Machine-learning estimates, not calculations

With ML-HSE06, we obtain for the first-neighbour pair formed by the Hf monovacancy and the Cu_i defect in monoclinic HfO2 (remark: shallow levels aren't counted) a ε(+2/+1) measured down from the conduction band edge of 4.75 eV.